However they are worded, all statements below give machine-learned estimates of the named method's results, not calculations or measurements. Some random noise has been added.

Within ML-estimated HSE06 hybrid DFT, the binding energy (positive if they attract) (between neutral defects) for a pair made of hafnium-site boron and hafnium-site vanadium in monoclinic HfO2 comes to 4.0 eV.
The ML-estimated HSE06 hybrid DFT functional places the pairing energy for neutral defects (> 0 is attractive) for the (C_O + V_Ti) complex in anatase (titanium dioxide) at about 5.7 eV.
In the case of Cd on Zr's site next to interstitial Nb in monoclinic ZrO2 (P21/c), the pairing energy for neutral defects (energy cost of separating the pair) from ML-estimated HSE06 hybrid DFT is 6.4 eV.
At the ML-estimated HSE06 hybrid DFT level, the binding energy (neutral pair relative to its separate neutral parts, positive if bound) for the Bi_Te substitutional defect in the first coordination shell of a single Hf adatom in monolayer MoTe2 is about 1.3 eV.
The ML-estimated HSE06 hybrid DFT functional places the E_bind for neutral pair from neutral constituents (energy cost of separating the pair) for a Ta–Nb defect pair (Ta_i–Nb_In) in cubic indium(III) oxide at -0.79 eV.
The ML-estimated HSE06 hybrid DFT pair stabilization energy (energy saved by combining two neutral defects into a neutral complex) for the first-neighbour pair formed by an added Cr atom on top of the layer and one Cu atom adsorbed on the sheet in monolayer WSe2 is about 1.20 eV.
In ML-estimated HSE06 hybrid DFT, the complex binding energy (energy released on pairing) for neutral defects associated with the Ru-Cr pair (Ru(i)–Cr(i)) in rhombohedral LaAlO3 is 1.2 eV.
The ML-estimated HSE06 hybrid DFT number for the binding energy Eb for neutral defects (isolated defects minus complex) of a vacancy of Ga next to O on As's site in zinc-blende GaAs (F-43m) is about 2.4 eV.
The ML-estimated HSE06 hybrid DFT data give the complex binding energy (energy released on pairing) for neutral defects for the H-N pair (Hᵢ–Nᵢ) in CuAu-type In₀.₅Ga₀.₅As (ordered alloy) as 3.06 eV.
System: a Pt interstitial next to a Co interstitial in rutile SnO2 (#136); functional: ML-estimated HSE06 hybrid DFT; binding energy (positive if they attract) (between neutral defects): about 0.8 eV.
Next is F_i-Ca_Ga in monoclinic gallium(III) oxide, where ML-estimated HSE06 hybrid DFT puts the binding energy of the complex (positive = bound) for neutral defects at 0.7 eV.
In this work, the Eb (neutral pair from neutral constituents, positive if bound) for a S–Mn defect pair (S_{O}–Mnᵢ) in α-quartz germanium oxide (P3₁21, trigonal) at the ML-estimated HSE06 hybrid DFT level is -0.3 eV.
Note that the ML-estimated HSE06 hybrid DFT pair binding energy (energy of the isolated neutral defects minus that of the neutral pair) for a pair of adjacent defects in monolayer MoS2 comprising an added Ni atom on top of the layer and a single Si atom replacing Mo is 2.7 eV.
Within the ML-estimated HSE06 hybrid DFT approximation, the binding energy (positive if they attract) (between neutral defects) for S on N's site next to interstitial Co in h-BN (P63/mmc) takes the value 2.15 eV.
In this work, the pairing energy (positive = bound) for neutral pair from neutral constituents for a complex of cobalt at the aluminum position and an aluminum vacancy in zincblende aluminum arsenide (F4̄3m, cubic) at the ML-estimated HSE06 hybrid DFT level is 0.7 eV.
Here the binding energy of the complex for neutral defects (energy cost of separating the pair) for Cd substituting for Y adjacent to H substituting for O (CdY–HO) in C-type Y2O3 is given by ML-estimated HSE06 hybrid DFT as 1.8 eV.
For the binding energy Eb (> 0 is attractive) for neutral defects for an Au-for-B substitution complexed with interstitial Mn in BN (F-43m, #216), the ML-estimated HSE06 hybrid DFT value is 4.4 eV.
